Properties predicted by machine learning for known or invented materials (not simulated directly).

ML-DFT-r2SCAN gives CdK2S4Si (Pmn21) a bulk modulus of 27.6 GPa.